Estimates, from a fitted model

Bear in mind that CuNi(SrN)$_{4}$ has an ML-estimated band gap energy of 0.63 electron volts.
Bear in mind that Sn$_{0.04}$Mn$_{0.96}$S has an ML-estimated band gap energy of 3.06 electron volts.
Bear in mind that GaAgGeO$_{4}$ has an ML-estimated band gap energy of 3.51 electron volts.
Bear in mind that SrLu$_{2}$Te$_{4}$ has an ML-estimated band gap energy of 2.25 electron volts.
Bear in mind that Cl$_{4}$TlTe$_{3}$ has an ML-estimated band gap energy of 1.81 electron volts.
Bear in mind that Sc$_{1.98}$Cr$_{0.02}$S$_{3}$ has an ML-estimated band gap energy of 2.18 electron volts.
Bear in mind that BaCuO2 has an ML-estimated band gap energy of 1.19 electron volts.
Bear in mind that Li$_{0.78}$Co$_{0.98}$Ni$_{0.02}$O$_{2}$ has an ML-estimated band gap energy of 1.15 electron volts.
Bear in mind that AgGa$_{0.69}$In$_{0.31}$Te$_{2}$ has an ML-estimated band gap energy of 1.22 electron volts.
Bear in mind that Y$_{4}$Te$_{3}$Se$_{4}$ has an ML-estimated band gap energy of 1.23 electron volts.
Bear in mind that Zn$_{0.85}$Mg$_{0.15}$S (P6$_{3}$mc) has an ML-estimated band gap energy of 3.37 electron volts.
Bear in mind that Fe$_{2}$MnO$_{3.68}$Te$_{0.32}$ has an ML-estimated band gap energy of 1.36 electron volts.